Estimates for ideal, clean interfaces

At the ML-predicted r2SCAN+rVV10 level, KAs(001) (P2₁2₁2₁)/CdTe(110) (F4̄3m) shows a separation work of 0.47 J/m^2. At the ML-predicted r2SCAN+rVV10 level, Li₂CeP₂(0001) (P3̄m1)/NaBr(100) (Fm3̄m) shows a separation work of 0.28 J/m^2. According to ML-predicted r2SCAN+rVV10, Al(110) (Fm3̄m)/Ni₃C(112̄3) (R3̄c) has a separation work of 3.55 J/m^2. At the ML-predicted r2SCAN+rVV10 level, Cs₂O(0001) (R3̄m)/RbN₃(112) (I4/mcm) shows a separation work of 0.24 J/m^2. According to ML-predicted r2SCAN+rVV10, LaMg(111) (Pm3̄m)/Ta₂O₅(100) (C2/c) (remark: this method failed a lab check: work of separation) has a separation work of 1.81 J/m^2. At the ML-predicted r2SCAN+rVV10 level, Ni₅Ge₃(100) (C2)/TbMg(110) (Pm3̄m) shows a separation work of 3.06 J/m^2. At the ML-predicted r2SCAN+rVV10 level, P63/mmc Ho(0001) on P42/mnm MgF2(110) (remark: this method failed a lab check: work of separation) shows a separation work of 1.04 J/m^2. At the ML-predicted r2SCAN+rVV10 level, AuZn(100) (Pm3̄m)/Pd₁₃Te₃(100) (Fd3̄m) shows a separation work of 3.63 J/m^2.